Formula & Symmetry & Functional & Elastic tensor component C12 [GPa] \\
\hline
Sr3Sc4O9 & R32 & ML-r2SCAN & 96 \\
B2C3Ru4 & P4/mmm & ML-r2SCAN & 196 \\
Ag57Mg21ZnZr & P42mc & ML-r2SCAN & 71 \\
BiZn & Pmma & ML-r²SCAN+rVV10 & 32 \\
Ho8Ir7Mg3SiY & Pm-3m & ML-r2SCAN & 85 \\
BaIn6O12Sr2 & Cmcm & ML-r2SCAN & 94 \\
As3Zr4 & Immm & ML-r2SCAN & 102 \\
CrNbS4 & Pm & ML-r²SCAN+rVV10 & 37 \\